compound; space group; method; result
Li₂₃Mg₃Si₃Te₁₂P₉Pd₁₉; C2; ML-r2SCAN; shear modulus of elasticity 29 GPa
Hf2ZrO6; Pbcn; ML-r²SCANh; estimated bandgap 6.0 eV